Estimates, from a fitted model

For each compound: ML-estimated fundamental gap [electronvolts]; ML-estimated thermal conductivity λ [W/(cm K)]; ML-estimated bulk modulus [gigapascals]; ML-estimated linear thermal expansion coefficient [10⁻⁶/K]
Ag0.4Na0.6ZnP = 1.44 0.0167 54 20.4
rhombohedral scandium copper cobalt oxide ScCu0.7Co0.3O2 (R-3m, No. 166) = 3.21 0.0450 153 6.3
Na2S3P4O20 = 7.73 0.0203 32.9 23.2
In0.7Ga0.3As0.47P0.53 = 1.23 0.073 69 5.9
BaCu2Sn0.85Ge0.15Se4 = 1.61 0.0075 43.9 12.4
Ti3Cu4RuO12 = 1.26 0.0271 172 9.0
TlSm(PTe3)2 = 0.92 0.0062 25.6 16.2
strontium iron nickel oxide SrFe0.17Ni0.83O3 = 0.96 0.0255 112 11.3
cadmium arsenide Cd4As3 = 0.25 0.0134 54 13.2
strontium erbium cadmium sulfide SrEr2CdS5 = 2.51 0.0135 67 11.9
Fe(SCr)2 = 0.49 0.0399 90 14.2
Rb4Ca5Ge3C2O17 = 5.32 0.0146 61 14.0
Zn0.92Cu0.08O = 2.98 0.130 140 5.5
GaP0.68Sb0.32 = 1.69 0.146 78 5.8
Fe4Se3O4 = 1.09 0.0438 75 13.8
iron lanthanum bismuth selenide Fe0.1La0.02Bi1.98Se3 = 0.47 0.0077 39.1 15.3